ML estimates for possibly hypothetical materials (not simulated directly)

ML-DFT (r2SCAN) predicts that AlCaB5O7F6 in C2 has a cohesive energy of 6.2 eV/atom.
ML-r²SCAN+rVV10 gives CuCs5As2 in R-3m a cohesive energy of 2.2 eV/atom.
ML-DFT (r2SCAN) predicts that Au6TaTi2 in P6/mmm has a cohesive energy of 4.5 eV/atom.
ML-DFT (r2SCAN) predicts that Pt2Au2Mg in I4/mmm has a cohesive energy of 4.4 eV/atom.
ML-DFT (r2SCAN) gives Zn2MgY6 in I41/amd a cohesive energy of 3.4 eV/atom.
ML-DFT (r2SCAN) predicts that TaNdBa2O6 in Fm-3m has a cohesive energy of 6.7 eV/atom.
ML-r²SCAN+rVV10 gives Cd6TlCl12 in R-3 a cohesive energy of 2.6 eV/atom.
ML-DFT (r2SCAN) predicts that AcB2Ca in R-3m has a cohesive energy of 4.8 eV/atom.